Machine-learning estimates, not calculations

Formula & Method & Remark & Work of interfacial separation [J/m2] \\
\hline
film of P2_1/m Pt6Si5(001) on F-43m BAs(110) & ML-estimated r²SCAN+rVV10 & this method failed a lab check: work of separation & 2.3 \\
film of R-3 BaSnF6(01-12) on I4/mmm Li2CN2(101) & ML-estimated r²SCAN+rVV10 & - & 0.5 \\